Surrogate-model predictions

Crystal  Case  Method  Fixed-charge binding energy (q = 0) [eV]
4H-SiC  1NN complex of substitutional Se on the C site with Cl substituting for C  ML-estimated HSE06  0.59